1. Br12Fr3OP21Tl13 in P-1: ML-r2SCAN+rVV10 estimated minimum direct band gap with spin-orbit coupling 0.76 eV
2. Ca2MnNbO5 in Pnma, at a temperature of 300 K: ML-r2SCAN+U lattice thermal conductivity including grain-boundary scattering (100 nm grains) 2.57 W m⁻¹ K⁻¹
3. Ir8Rh2Zn in C2/m: ML-r2SCAN lowest bare plasma energy over all polarisations 3.67 eV
4. C2SiTi3 MAX phase: ML-r2SCAN Im ε_inter at ħω = 5 eV 11.6